Machine-learning estimates, not calculations

According to ML-predicted r2SCAN+rVV10, R-3m NaInSe2(10-14) on Pnma SrHfO3(001) has an ideal work of separation of 0.74 J/m^2.
At the ML-predicted r2SCAN+rVV10 level, NbP(103) grown on TaC(100) shows an ideal work of separation of 1.59 J/m^2.